Estimates for ideal, clean interfaces

Calculations on cerium (111)/Hf-terminated strontium hafnate (010) with estimated r2SCAN+rVV10 (remark: this method failed a lab check: a work of adhesion's change between two substrates) yield an interface separation energy of 1.78 J m⁻².
With estimated r2SCAN+rVV10, we obtain for orthorhombic nickel monosilicide (001) on orthorhombic copper germanide (100) a work of separation per unit area of 2.53 J m⁻².
With estimated r2SCAN+rVV10, we obtain for Pm-3m BaNbO3(111) on I4/mmm Pa(101) a work of separation per unit area of 3.13 J m⁻².
With estimated r2SCAN+rVV10, we obtain for trigonal lanthanum oxyselenide (01-11) on cubic cadmium sulfide (110) a work of separation per unit area of 0.77 J m⁻².